Values estimated by a neural network for materials that may not exist (not calculations).

Nb in P6/mmm, dilute Mn dopant | ML-r²SCAN | heat of solution from its element 0.1 eV